# Approximate values from a learned model for possibly hypothetical materials (not simulated directly)

[ML-r2SCAN+rVV10] SrSbO2Br [C2/m]: bulk elastic modulus = 42 GPa
[ML-r²SCAN] PaV15CoC13 (protactinium vanadium cobalt carbide) [P4_2/mmc]: bulk elastic modulus = 263 GPa
[ML-r²SCAN] Rb3PO4 (rubidium phosphate) [Pmma]: bulk elastic modulus = 36 GPa
[ML-r²SCAN] SrAg6Se2 (strontium silver selenide) [P4/mmm]: bulk elastic modulus = 58 GPa
[ML-r²SCAN] Ta7C6Bi2 [P-3m1]: bulk elastic modulus = 108 GPa
[ML-r²SCAN] Sr3Rb3IO8 [I4mm]: bulk elastic modulus = 55 GPa
[ML-r²SCAN] Sc7Ga5GeRu [Pm]: bulk elastic modulus = 90 GPa
[ML-r²SCAN] Cu3In intermetallic [Pmmn]: bulk elastic modulus = 128 GPa
[ML-r2SCAN+rVV10] Pb2Ca6NF [P4/mmm]: bulk elastic modulus = 52 GPa
[ML-r2SCAN+D4] Al3Be6MgCa2P9 [P6_3]: bulk elastic modulus = 82 GPa
[ML-r²SCAN] Ti4RhFe [P4/mmm]: bulk elastic modulus = 154 GPa
[ML-r2SCAN+rVV10] UAs (uranium arsenide) [R-3m]: bulk elastic modulus = 85 GPa